| compound | symmetry | functional | band gap pressure coefficient [meV/GPa] |
|---|---|---|---|
| C4H10O2SSn | Pnma | ML-r²SCAN+rVV10 | 98 |